Estimates for ideal, clean interfaces

Task: estimate the ML-r2SCAN+rVV10 result for Ni2B(112) (CuAl2 type) covered by W(110) (remark: this method has passed no lab check, and failed one on pairs that react).
Answer: work of separation 5.1 J/m²

Task: estimate the ML-r2SCAN+rVV10 result for 1T-PtTe2(0001) covered by orthorhombic YSi(111).
Answer: work of separation 1.12 J/m²

Task: estimate the ML-r2SCAN+rVV10 result for orthorhombic BaCu2Se2(001) covered by fcc Rh(100) (remark: this method failed a lab check: work of separation).
Answer: work of separation 2.96 J/m²

Task: estimate the ML-r2SCAN+rVV10 result for Fm-3m VN(100) on P4/mmm CuAu(001).
Answer: work of separation 2.75 J/m²

Q: What does ML-r2SCAN+rVV10 give for columbite MgNb2O6(100) covered by hexagonal Co(10-11) (remark: this method failed a lab check: work of separation)?
A: The work of separation is 0.67 J/m².

Q: What does ML-r2SCAN+rVV10 give for MgF2(110) (rutile type) covered by Sn(100) (remark: this method failed a lab check: a work of adhesion's change between two substrates)?
A: The work of separation is 0.34 J/m².

Task: estimate the ML-r2SCAN+rVV10 result for Cmcm Hf3AlN(001) on Fm-3m PtSn2(110).
Answer: work of separation 2.35 J/m²

Task: estimate the ML-r2SCAN+rVV10 result for P63/mmc Ti2GaN(0001) on I4/mmm RbAgO(101) (remark: this method failed a lab check: work of separation).
Answer: work of separation 2.99 J/m²

Task: estimate the ML-r2SCAN+rVV10 result for Pm-3n Mo3Si(100) on Pnnm CuSe2(001).
Answer: work of separation 3.2 J/m²

Q: What does ML-r2SCAN+rVV10 give for rhombohedral B(10-11) covered by γ′-Cu3Al(100) (remark: this method failed a lab check: work of separation)?
A: The work of separation is 3.37 J/m².

Task: estimate the ML-r2SCAN+rVV10 result for rhombohedral Sb2Te3(0001) covered by L12 VIr3(110) (remark: this method failed a lab check: work of separation).
Answer: work of separation 2.13 J/m²

Task: estimate the ML-r2SCAN+rVV10 result for P42/mnm MoO2(001) on P4/mmm TiAl(101).
Answer: work of separation 3.22 J/m²